Approximate values from a learned model for real and hypothetical materials (not first-principles results).

ML-DFT-r2SCAN gives BaNi(SO4)2 in #147 a maximum phonon wavenumber of 1249 cm-1.
ML-DFT-r2SCAN predicts that ZnSnAsP in #24 has a longitudinal e_max of 0.04 C m⁻².